The numbers that follow are not calculations or measurements: all are machine-learned estimates of what the specified method would give. Some random noise has been added.

If estimated HSE06 is used for the Ta-Sc pair (Ta_{Zr}–Scᵢ) in ordered Hf₀.₅Zr₀.₅O₂ (Pc, no. 7, ordered alloy phase), the resulting complex binding energy (positive if bound) for neutral pair from neutral constituents is -0.08 eV.
The estimated r²SCAN result for the work of separation (relaxed separated slabs minus the joined interface, per unit area, with the impurity on its preferred side) of an interface holding 11.4 atoms of B per square nanometre between Ni(111) and TaN(001) (rock salt type) (remark: not checked against measurements) is about 2.95 J/m2.
Q: What is the estimated r²SCAN relaxed adhesion energy (work per area to split the interface, minimized over which surface keeps the impurity) for CoAl(110) bonded to rock salt-structured MgO(001) with 13.3 atoms of Mn per square nanometre in between (remark: not checked against measurements)? A: 1.7 J/m2.
The minimum segregation energy (interface minus semiconductor interior, at the most favourable site) obtained with estimated r²SCAN for the Cl interstitial in the interfacial region of Bi/Ge(001) (remark: an idealized interface) is -3.2 eV.
Next is a rhenium substitutional next to a titanium substitutional (Re_Ge–Ti_Ge) in diamond-cubic germanium (No. 227), where estimated HSE06 puts the binding energy (positive if they attract) (between neutral defects) at 0.71 eV.
The predicted E$_b$ (energy cost of separating the pair) for neutral defects for the F-Al pair (F$_{i}$–Al$_{Si}$) in zinc-blende SiGe (No. 216, ordered alloy), using estimated HSE06, is 1.1 eV.
With exchange and correlation described by estimated r²SCAN, the work of separation for an overlayer of Rh(111) on K2NiF4-structured Sr2TiO4(001) with a sheet density of 6.7e14 B atoms per cm² at the buried interface (remark: not checked against measurements) is 2.8 J/m2.
